Values estimated by a neural network (not simulated directly)

compound & method & remark & result \\
\hline
Fm-3m ScN(100) on Fd-3m ZnGa2O4(100) & ML-r2SCAN+rVV10 with HSE06 band edges & - & E$_v$(ScN) - E$_v$(ZnGa$_2$O$_4$) 3.10 eV \\
trigonal CaZn$_2$As$_2$(0001)/kesterite-type Cu$_2$ZnSnS$_4$(100) interface & ML-r2SCAN+rVV10 with HSE06 band edges & - & E$_v$(CaZn$_2$As$_2$) - E$_v$(Cu$_2$ZnSnS$_4$) 1.00 eV \\
orthorhombic LaLuO$_3$(100)/hexagonal ZnS(10$\bar{1}$0) [4H polytype] interface & ML-r2SCAN+rVV10 with HSE06 band edges & - & E$_v$(LaLuO$_3$) - E$_v$(ZnS) -1.08 eV \\
R-3m CdCl2(0001) on R-3m Bi2Te2S(0001) & ML-r2SCAN+rVV10 with HSE06 band edges & - & E$_v$(CdCl$_2$) - E$_v$(Bi$_2$Te$_2$S) -3.44 eV \\
tetragonal ZnSnAs$_2$(110)/orthorhombic BaMgF$_4$(010) interface & ML-r2SCAN+rVV10 with HSE06 band edges & - & E$_v$(ZnSnAs$_2$) - E$_v$(BaMgF$_4$) 5.96 eV \\
Fm-3m RbH(100) on F-43m ErAuSn(100) & ML-r2SCAN+rVV10 with HSE06 band edges & 4f levels left out & E$_v$(RbH) - E$_v$(ErAuSn) -3.28 eV \\
cubic GaSb(110)/cubic KHgF$_3$(100) interface & ML-r2SCAN+rVV10 with HSE06 band edges & - & E$_v$(GaSb) - E$_v$(KHgF$_3$) 1.95 eV \\
palmierite-type Ba$_3$P$_2$O$_8$(0001)/orthorhombic BiTaO$_4$(010) interface & ML-r2SCAN+rVV10 with HSE06 band edges & - & E$_v$(Ba$_3$P$_2$O$_8$) - E$_v$(BiTaO$_4$) -0.27 eV \\
P42/nmc HfO2(001) on I41/a ZrGeO4(112) & ML-r2SCAN+rVV10 with HSE06 band edges & - & E$_v$(HfO$_2$) - E$_v$(ZrGeO$_4$) -0.22 eV \\
hexagonal BeO(0001)A/cubic BeSe(110) interface & ML-r2SCAN+rVV10 with HSE06 band edges & - & E$_v$(BeO) - E$_v$(BeSe) -3.71 eV \\
tetragonal GeO$_2$(110)/orthorhombic InBr(010) interface & ML-r2SCAN+rVV10 with HSE06 band edges & - & E$_v$(GeO$_2$) - E$_v$(InBr) -3.64 eV \\
cubic ZnGa$_2$O$_4$(100)/orthorhombic K$_2$PtS$_2$(011) interface & ML-r2SCAN+rVV10 with HSE06 band edges & - & E$_v$(ZnGa$_2$O$_4$) - E$_v$(K$_2$PtS$_2$) -3.18 eV \\
orthorhombic AlGaN$_2$(010) [wurtzite (10-10)]/monoclinic Sr$_2$B$_2$O$_5$(001) interface & ML-r2SCAN+rVV10 with HSE06 band edges & - & E$_v$(AlGaN$_2$) - E$_v$(Sr$_2$B$_2$O$_5$) 1.48 eV \\
cubic RbH(110)/rhombohedral MoS$_2$(0001) interface & ML-r2SCAN+rVV10 with HSE06 band edges & - & E$_v$(RbH) - E$_v$(MoS$_2$) 0.58 eV \\
cubic PbF$_2$(111)/cubic Cs$_2$TeCl$_6$(111) interface & ML-r2SCAN+rVV10 with HSE06 band edges & - & E$_v$(PbF$_2$) - E$_v$(Cs$_2$TeCl$_6$) -0.66 eV \\
F-43m InP(100) on Pnma LaYO3(100) & ML-r2SCAN+rVV10 with HSE06 band edges & - & E$_v$(InP) - E$_v$(LaYO$_3$) 2.47 eV \\
rhombohedral SrNiF$_6$(11$\bar{2}$0)/hexagonal ZnO(0001)A interface & ML-r2SCAN+rVV10 with HSE06 band edges & - & E$_v$(SrNiF$_6$) - E$_v$(ZnO) -2.38 eV \\
cubic BAs(111)B/cubic KHgF$_3$(100) interface & ML-r2SCAN+rVV10 with HSE06 band edges & - & E$_v$(BAs) - E$_v$(KHgF$_3$) 1.75 eV \\
trigonal SiO$_2$(01$\bar{1}$1)/eulytine-type Bi$_4$Ge$_3$O$_{12}$(100) interface & ML-r2SCAN+rVV10 with HSE06 band edges & - & E$_v$(SiO$_2$) - E$_v$(Bi$_4$Ge$_3$O$_{12}$) -1.47 eV \\
R-3m RbHoS2(0001) on P63/mmc WSe2(0001) & ML-r2SCAN+rVV10 with HSE06 band edges & 4f levels left out & E$_v$(RbHoS$_2$) - E$_v$(WSe$_2$) 0.86 eV \\
R-3m CdCN2(11-20) on P4/nmm ThOSe(001) & ML-r2SCAN+rVV10 with HSE06 band edges & - & E$_v$(CdCN$_2$) - E$_v$(ThOSe) 0.33 eV \\
trigonal CaMg$_2$As$_2$(0001)/rhombohedral LaAlO$_3$(10$\bar{1}$4) interface, fit 2 & ML-r2SCAN+rVV10 with HSE06 band edges & - & E$_v$(CaMg$_2$As$_2$) - E$_v$(LaAlO$_3$) 3.75 eV \\
cubic GaP(110)/loellingite FeAs$_2$(001) interface & ML-r2SCAN+rVV10 with HSE06 band edges & - & E$_v$(GaP) - E$_v$(FeAs$_2$) -0.16 eV \\
cubic RbHgF$_3$(110)/rhombohedral Al$_2$O$_3$(01$\bar{1}$2) interface & ML-r2SCAN+rVV10 with HSE06 band edges & - & E$_v$(RbHgF$_3$) - E$_v$(Al$_2$O$_3$) 0.42 eV \\
rhombohedral CaCN$_2$(01$\bar{1}$2)/orthorhombic SrBi$_2$Ta$_2$O$_9$(100) interface & ML-r2SCAN+rVV10 with HSE06 band edges & - & E$_v$(CaCN$_2$) - E$_v$(SrBi$_2$Ta$_2$O$_9$) 1.46 eV \\
half-Heusler TmNiSb(110)/orthorhombic perovskite BaTiO$_3$(010) interface & ML-r2SCAN+rVV10 with HSE06 band edges & 4f levels left out & E$_v$(TmNiSb) - E$_v$(BaTiO$_3$) 3.39 eV \\
hexagonal Na$_3$P(0001)/monoclinic Ta$_2$O$_5$(100) interface & ML-r2SCAN+rVV10 with HSE06 band edges & - & E$_v$(Na$_3$P) - E$_v$(Ta$_2$O$_5$) 4.16 eV \\
layered LiNbO$_2$(0001)/monoclinic La$_2$SiO$_5$(10$\bar{1}$) interface & ML-r2SCAN+rVV10 with HSE06 band edges & - & E$_v$(LiNbO$_2$) - E$_v$(La$_2$SiO$_5$) 3.85 eV \\
orthorhombic perovskite BaTiO$_3$(100)/cubic Mg$_2$Ge(110) interface & ML-r2SCAN+rVV10 with HSE06 band edges & - & E$_v$(BaTiO$_3$) - E$_v$(Mg$_2$Ge) -3.37 eV \\
stannite-type Cu$_2$CdGeTe$_4$(001)/hexagonal ZnS(10$\bar{1}$0) [4H polytype] interface & ML-r2SCAN+rVV10 with HSE06 band edges & - & E$_v$(Cu$_2$CdGeTe$_4$) - E$_v$(ZnS) 1.45 eV \\
trigonal PtS$_2$(0001)/cubic TlBr(110) interface & ML-r2SCAN+rVV10 with HSE06 band edges & - & E$_v$(PtS$_2$) - E$_v$(TlBr) -0.02 eV \\
P63mc CdBr2(0001) [4H polytype] on I41/amd ZrSiO4(100), fit 2 & ML-r2SCAN+rVV10 with HSE06 band edges & - & E$_v$(CdBr$_2$) - E$_v$(ZrSiO$_4$) 1.16 eV \\